Machine-learning estimates, not calculations

At the ML-r²SCAN+rVV10 level, MgAu (100) grown on UO3 (100) (remark: this method failed a lab check: work of separation) shows a work of separation of 2.38 J/m².
According to ML-r²SCAN+rVV10, Zr2InN (10-10) grown on BaBr2 (100) (remark: this method failed a lab check: work of separation) has a work of separation of 0.57 J/m².
According to ML-r²SCAN+rVV10, P4/nmm ZrSiSe(001) on I4/mcm W2B(001) has a work of separation of 2.32 J/m².
According to ML-r²SCAN+rVV10, Na (110) grown on Ti2C (111) has a work of separation of 1.34 J/m².